Crystal	Theory	Remark	Barrier height for electrons going from the first layer to the second layer [eV]
β-Al$_{0.5}$In$_{0.5}$GaO$_3$/β-(Al$_{0.375}$Ga$_{0.625}$)$_2$O$_3$ heterostructure on a (010) β-Al$_{0.25}$Ga$_{1.75}$O$_3$ substrate	an ML model of a dielectric-dependent hybrid + spin-orbit coupling	this method failed a lab check	0.94